formula & space group & case & method & remark & result \\
\hline
Ba$_2$P$_2$Se$_6$ & P2$_1$/c & Br incorporated on the Se sublattice, growth conditions most conducive to defect formation & ML-r²SCAN+rVV10 with HSE06 band edges & further charges may be stable & formation energy with the Fermi level at midgap 1.36 eV \\
MgZnCd2O4 & Pc & Al on Cd's site, in the growth that favours it most & ML-r²SCAN+rVV10 with HSE06 band edges & further charges may be stable & formation energy with the Fermi level at midgap -1.13 eV \\
K$_2$ZnCdIrO$_6$ & P$\bar{1}$ & Cd-site vacancy, growth conditions most conducive to defect formation & ML-r²SCAN with HSE06 band edges & further charges may be stable & formation energy with the Fermi level at midgap 2.48 eV \\
Ti2Ni2AlBi & I-42d, #122 & point defect O_{Bi}, growth conditions most conducive to defect formation & ML-r²SCAN with HSE06 band edges & further charges may be stable & formation energy with the Fermi level at midgap 5.63 eV \\
CuAl$_3$P$_2$Se$_2$ & P$\bar{4}$m2 & Ni incorporated on the Al sublattice, growth conditions most conducive to defect formation & ML-r²SCAN with HSE06 band edges & further charges may be stable & formation energy with the Fermi level at midgap 1.42 eV \\
CaZn$_4$O$_5$ & I$\bar{4}$m2 & Ca-on-Zn antisite defect, growth conditions most conducive to defect formation & ML-r²SCAN with HSE06 band edges & further charges may be stable & formation energy with the Fermi level at midgap 0.35 eV \\
Ge$_4$SeO$_3$ & P$\bar{1}$ & Se interstitial, growth conditions most conducive to defect formation & ML-r²SCAN+rVV10 with HSE06 band edges & further charges may be stable & formation energy with the Fermi level at midgap 2.26 eV \\
Sr$_2$IrTaO$_6$ & I4/m & Li incorporated on the Sr sublattice & an ML model of the study of a defect (r²SCAN, against HSE06's band edges) & further charges may be stable & defect formation energy (DFE) with E$_F$ at the center of the band gap, under defect-favoring growth conditions 0.11 eV \\
AlS & I4/mmm & F at an interstitial site & an ML model of the study of a defect (r²SCAN, against HSE06's band edges) & further charges may be stable & defect formation energy (DFE) with E$_F$ at the center of the band gap, under defect-favoring growth conditions 1.52 eV \\
wolframite-type GaNbO$_4$ & - & Ga interstitial, growth conditions most conducive to defect formation & ML-r²SCAN with HSE06 band edges & further charges may be stable & formation energy with the Fermi level at midgap -0.99 eV \\
BaO & Fm-3m & interstitial H & an ML model of the study of a defect (r²SCAN, against HSE06's band edges) & further charges may be stable & defect formation energy (DFE) with E$_F$ at the center of the band gap, under defect-favoring growth conditions 0.42 eV \\
V$_2$Pd$_3$Se$_8$ & Pbam & Pd-on-vanadium antisite defect, growth conditions most conducive to defect formation & ML-r²SCAN with HSE06 band edges & further charges may be stable & formation energy with the Fermi level at midgap 1.32 eV \\